Surrogate-model predictions

We ran estimated r²SCAN+rVV10 on a cubic TiN(100)/monoclinic SrBi2O4(100) junction (remark: this method failed a lab check: work of separation) and found that its ideal work of separation is 0.68 J/m². When a rhombohedral perovskite LaCuO3(01-12)/orthorhombic Ru5Si3(010) junction is calculated with estimated r²SCAN+rVV10, the ideal work of separation is 3.98 J/m². When V-terminated VB2(0001) (aluminium diboride structure) with a Pt(001) overlayer is calculated with estimated r²SCAN+rVV10 (remark: this method has passed no lab check, and failed one on pairs that react), the ideal work of separation is 6.24 J/m². We ran estimated r²SCAN+rVV10 on a tetragonal Ta2B(001)/L12 ScRh3(100) junction and found that its ideal work of separation is 6.34 J/m². When I41/amd Mo2N(001) on Pm-3m Ti3AlC(100) is calculated with estimated r²SCAN+rVV10, the ideal work of separation is 5.09 J/m². We ran estimated r²SCAN+rVV10 on an antifluorite Be2C(111)/tetragonal Ba2TiSi2O8(110) junction and found that its ideal work of separation is 1.8 J/m². When a tetragonal TiGa3(001)/cubic Yb(100) junction is calculated with estimated r²SCAN+rVV10, the ideal work of separation is 2.33 J/m². We ran estimated r²SCAN+rVV10 on a trigonal NiTe2(0001)/orthorhombic AuSn4(110) junction and found that its ideal work of separation is 0.6 J/m². We ran estimated r²SCAN+rVV10 on a tetragonal TaTe4(110)/monoclinic HfSe3(001) junction (remark: this method failed a lab check: work of separation) and found that its ideal work of separation is 0.25 J/m². When a cubic Pd3Sn(100)/cubic InP(100) junction is calculated with estimated r²SCAN+rVV10 (remark: this method failed a lab check: work of separation), the ideal work of separation is 3.16 J/m². When a B2 TbZn(100)/cubic LaRu2(100) junction is calculated with estimated r²SCAN+rVV10, the ideal work of separation is 3.47 J/m². When a cubic Laves phase LuIr2(100)/vacancy-ordered double perovskite Cs2ZrCl6(100) junction is calculated with estimated r²SCAN+rVV10 (remark: this method failed a lab check: work of separation), the ideal work of separation is 0.5 J/m². When a cubic VN(100)/orthorhombic Ir2Si(001) junction is calculated with estimated r²SCAN+rVV10, the ideal work of separation is 1.96 J/m². We ran estimated r²SCAN+rVV10 on a cubic VH2(111)/tetragonal TaMoN(001) junction and found that its ideal work of separation is 1.65 J/m². When a cubic Pd3Sn(111)/trigonal SrMg2Bi2(0001) junction is calculated with estimated r²SCAN+rVV10 (remark: this method failed a lab check: work of separation), the ideal work of separation is 1.43 J/m². We ran estimated r²SCAN+rVV10 on Pm-3m LaZn(110) on P-6m2 MoP(10-10) and found that its ideal work of separation is 2.94 J/m². We ran estimated r²SCAN+rVV10 on a tetragonal MgF2(110)/orthorhombic In4Te3(010) junction and found that its ideal work of separation is 0.27 J/m². When N-terminated MoN(11−20) (δ-MoN structure) with a Cu3Au(111) overlayer is calculated with estimated r²SCAN+rVV10 (remark: this method has passed no lab check, and failed one on pairs that react), the ideal work of separation is 1.69 J/m². When a TaN(10-10) [P-6m2]/cubic LaNi2(110) junction is calculated with estimated r²SCAN+rVV10, the ideal work of separation is 2.81 J/m². When ZrC(001) (rock salt structure) with an Os(0001) overlayer is calculated with estimated r²SCAN+rVV10 (remark: this method has passed no lab check, and failed one on pairs that react), the ideal work of separation is 3.41 J/m². When a tetragonal TiH2(101)/fcc Cu(100) junction is calculated with estimated r²SCAN+rVV10, the ideal work of separation is 2.49 J/m². We ran estimated r²SCAN+rVV10 on a tetragonal Sr3SiO5(101)/wurtzite CuI(10-10) junction and found that its ideal work of separation is 0.75 J/m². We ran estimated r²SCAN+rVV10 on a B1 MgO(100)/rhombohedral RbLaS2(10-14) junction and found that its ideal work of separation is 0.51 J/m². When a cubic AuZn(110)/cubic LaSb(100) junction is calculated with estimated r²SCAN+rVV10, the ideal work of separation is 1.39 J/m². We ran estimated r²SCAN+rVV10 on CaSnO3(001) (orthorhombic perovskite structure) with a K(110) overlayer (remark: this method failed a lab check: a work of adhesion's change between two substrates) and found that its ideal work of separation is 1.11 J/m². When VB(111) (CrB structure) with a Ta(110) overlayer is calculated with estimated r²SCAN+rVV10 (remark: this method has passed no lab check, and failed one on pairs that react), the ideal work of separation is 5.08 J/m². We ran estimated r²SCAN+rVV10 on a skutterudite IrAs3(110)/cubic TiCoSb(110) junction and found that its ideal work of separation is 2.79 J/m². We ran estimated r²SCAN+rVV10 on a cubic TmMg(110)/hexagonal NbN(10-10) junction and found that its ideal work of separation is 3.26 J/m². When an orthorhombic AgCuS(001)/cubic AlAs(111)A junction is calculated with estimated r²SCAN+rVV10, the ideal work of separation is 2.07 J/m². When a trigonal Se(10-10)/trigonal Ge2Sb2Te5(0001) junction is calculated with estimated r²SCAN+rVV10, the ideal work of separation is 0.25 J/m². When a tetragonal PtS(101)/rhombohedral NaTmS2(10-14) junction is calculated with estimated r²SCAN+rVV10, the ideal work of separation is 0.84 J/m². We ran estimated r²SCAN+rVV10 on an orthorhombic Nb2B3(010)/tetragonal Hf3Si2(100) junction and found that its ideal work of separation is 4.1 J/m².